Estimates, from a fitted model

The room-temperature ML-estimated elastic constant c33 for Ru2Si2Sr is approximately 113 gigapascals.